Surrogate-model predictions

Calculations on Bi (0001) [R-3m] deposited on C (0001) [P63/mmc] with estimated r²SCAN+rVV10 yield an ideal work of separation of 0.33 J/m².

Calculations on Ti2AlC (0001) [P63/mmc] deposited on SrMg2As2 (10-11) [P-3m1] with estimated r²SCAN+rVV10 (remark: this method failed a lab check: work of separation) yield an ideal work of separation of 1.8 J/m².

With estimated r²SCAN+rVV10, we obtain for Ta2Ni (110) [I4/mcm] deposited on LaPd3 (110) [Pm-3m] an ideal work of separation of 4.22 J/m².

With estimated r²SCAN+rVV10, we obtain for Mo3Al2C (100) [P4132] deposited on Li (100) [Im-3m] an ideal work of separation of 2.5 J/m².

Calculations on Mg(0001) on RhSi(001) (FeSi structure) with estimated r²SCAN+rVV10 (remark: this method has passed no lab check, and failed one on pairs that react) yield an ideal work of separation of 2.15 J/m².

Calculations on SrHfO3 (010) [Pnma] deposited on ZnGa2Te4 (100) [I-4] with estimated r²SCAN+rVV10 yield an ideal work of separation of 0.45 J/m².

Calculations on SrPd2 (100) [Fd-3m] deposited on Re (10-10) [P63/mmc] with estimated r²SCAN+rVV10 yield an ideal work of separation of 3.01 J/m².

With estimated r²SCAN+rVV10, we obtain for NiAl (110) [Pm-3m] deposited on NdOCl (001) [P4/nmm] (remark: this method failed a lab check: work of separation) an ideal work of separation of 0.26 J/m².